# Neural-network predictions for known or invented materials (not simulated directly)

When interstitial Br (Br_i) in CsTl3Br8 [P-3m1, No. 164] is calculated with ML-HSE06 hybrid DFT (remark: further charges may be stable), the charge-state transition level (+1/0) referenced to the VBM is 1.3 eV. When interstitial Sb (Sb_i) in Th3SbAs3 [P2_13, No. 198] is calculated with ML-HSE06 hybrid DFT (remark: further charges may be stable), the charge-state transition level (+1/0) referenced to the VBM is 0.5 eV. When Pd replacing Te (PdTe) in TlSbTe2 [R-3m, No. 166] is calculated with ML-r2SCAN with HSE06 band edges (remark: further charges may be stable), the charge-state transition level (+1/0) referenced to the VBM is 0.1 eV. When Cl replacing Se (ClSe) in Ba2P2Se6 [P2_1/c, No. 14] is calculated with ML-HSE06 hybrid DFT (remark: further charges may be stable), the charge-state transition level (+1/0) referenced to the VBM is 1.4 eV. We ran ML-HSE06 hybrid DFT on interstitial Se in Zn8TeSe2S5 [I-4] (remark: further charges may be stable) and found that its charge-state transition level (+1/0) referenced to the VBM is 0.6 eV. We ran ML-r2SCAN with HSE06 band edges on an Al-on-P antisite (AlP) in Sr3Al2P4 [C2/c, No. 15] (remark: further charges may be stable) and found that its charge-state transition level (+1/0) referenced to the VBM is 0.7 eV. We ran ML-r2SCAN with HSE06 band edges on I on Si's site in SiOI2 [Pna21] (remark: further charges may be stable) and found that its charge-state transition level (+1/0) referenced to the VBM is 1.3 eV. When H in an interstitial position (H_i) in Dy3LuGe3O12 [Ia-3, No. 206] is calculated with ML-DD-RSH-CAM (remark: further charges may be stable; 4f levels left out), the charge-state transition level (+1/0) referenced to the VBM is 5.6 eV. We ran ML-DD-RSH-CAM on In replacing Ta (InTa) in TlTaS3 [Pnma, No. 62] (remark: further charges may be stable) and found that its charge-state transition level (+1/0) referenced to the VBM is 0.4 eV. We ran ML-HSE06 hybrid DFT on Cl replacing Te (ClTe) in ScInTe3 [Cmc2_1, No. 36] (remark: further charges may be stable) and found that its charge-state transition level (+1/0) referenced to the VBM is 0.8 eV. When a vacant In site (VIn) in AgHg2InS4 [I-42m, No. 121] is calculated with ML-HSE06 hybrid DFT (remark: further charges may be stable), the charge-state transition level (+1/0) referenced to the VBM is 0.8 eV. When S replacing N (SN) in AlN [P6_3mc, No. 186] is calculated with ML-r2SCAN meta-GGA (remark: further charges may be stable), the charge-state transition level (+1/0) referenced to the VBM is 5.2 eV. We ran ML-r2SCAN with HSE06 band edges on La on Ba's site in BaSi7Sb10 [P1] (remark: further charges may be stable) and found that its charge-state transition level (+1/0) referenced to the VBM is 0.6 eV. We ran ML-HSE06 hybrid DFT on Pm on Ca's site in CaZn3O4 [Cm] (remark: further charges may be stable; 4f levels left out) and found that its charge-state transition level (+1/0) referenced to the VBM is 3.0 eV. When Ti on Sc's site in Ba3ScSbTeS3 [P-3] is calculated with ML-HSE06 hybrid DFT (remark: further charges may be stable), the charge-state transition level (+1/0) referenced to the VBM is 0.4 eV. When interstitial H in AgCd2GaSe4 [I-42m] is calculated with ML-HSE06 hybrid DFT (remark: further charges may be stable), the charge-state transition level (+1/0) referenced to the VBM is 1.4 eV. When Zr replacing La (ZrLa) in CaFe2O4-type BaLa2O4 is calculated with ML-HSE06 hybrid DFT (remark: further charges may be stable), the charge-state transition level (+1/0) referenced to the VBM is 4.6 eV. When As replacing Si (AsSi) in ZnSiN2 [Pna2_1, No. 33] is calculated with ML-DD-RSH-CAM (remark: further charges may be stable), the charge-state transition level (+1/0) referenced to the VBM is 4.7 eV. When a N-on-C antisite (NC) in C3N [C2/m, No. 12] is calculated with ML-r2SCAN with HSE06 band edges (remark: further charges may be stable), the charge-state transition level (+1/0) referenced to the VBM is 1.0 eV. When a vacant H site (VH) in Rb3PdH5 [P4/mbm, No. 127] is calculated with ML-DD-RSH-CAM (remark: further charges may be stable), the charge-state transition level (+1/0) referenced to the VBM is 3.6 eV. We ran ML-DD-RSH-CAM on Zn replacing Cu (ZnCu) in LaCuS2 [P2_1/c, No. 14] (remark: further charges may be stable) and found that its charge-state transition level (+1/0) referenced to the VBM is 2.5 eV. We ran ML-HSE06 hybrid DFT on Sn replacing Ga (SnGa) in InGa2Sb3 [Cc, No. 9] (remark: further charges may be stable) and found that its charge-state transition level (+1/0) referenced to the VBM is 0.7 eV. When Sr on Ag's site in BaLaZn3GaAg2Te8 [P1] is calculated with ML-HSE06 hybrid DFT (remark: further charges may be stable), the charge-state transition level (+1/0) referenced to the VBM is 1.4 eV. When F replacing O (FO) in Sr4SbAsO [I4mm, No. 107] is calculated with ML-r2SCAN+rVV10 with HSE06 band edges (remark: further charges may be stable), the charge-state transition level (+1/0) referenced to the VBM is 1.7 eV. When Al on Mg's site in MgGa3ON3 [Cm] is calculated with ML-HSE06 hybrid DFT (remark: further charges may be stable), the charge-state transition level (+1/0) referenced to the VBM is 3.1 eV. When Co on Ti's site in Hf3Ti6CdPbO21 [C2/c] is calculated with ML-HSE06 hybrid DFT (remark: further charges may be stable), the charge-state transition level (+1/0) referenced to the VBM is 0.4 eV. We ran ML-r2SCAN with HSE06 band edges on a Sc-on-Li antisite (ScLi) in K2LiScF6 [Fm-3m, No. 225] (remark: further charges may be stable) and found that its charge-state transition level (+1/0) referenced to the VBM is 7.7 eV. When F on Sc's site in ScF3 [Pnna] is calculated with ML-DD-RSH-CAM (remark: further charges may be stable), the charge-state transition level (+1/0) referenced to the VBM is 3.6 eV. When In replacing Cd (InCd) in ordered CdSiAs0.5P1.5 [C2, No. 5] is calculated with ML-HSE06 hybrid DFT (remark: further charges may be stable), the charge-state transition level (+1/0) referenced to the VBM is 1.9 eV. When Zn replacing Cu (ZnCu) in La3CuSiSe7 [P6_3, No. 173] is calculated with ML-r2SCAN+rVV10 with HSE06 band edges (remark: further charges may be stable), the charge-state transition level (+1/0) referenced to the VBM is 2.2 eV. When Hg on S's site in HgGa2S4 [I-42m] is calculated with ML-r2SCAN with HSE06 band edges (remark: further charges may be stable), the charge-state transition level (+1/0) referenced to the VBM is 1.7 eV. When Mo replacing Si (MoSi) in Ag2SiS3 [Cmc2_1, No. 36] is calculated with ML-DD-RSH-CAM (remark: further charges may be stable), the charge-state transition level (+1/0) referenced to the VBM is 0.5 eV.